Surrogate-model predictions

Crystal & Theory & Remark & Ideal work of separation [J/m^2] \\
\hline
orthorhombic tungsten diphosphide (010) on a monoclinic arsenic telluride (100) substrate & ML-estimated r²SCAN+rVV10 & this method failed a lab check: work of separation & 0.45 \\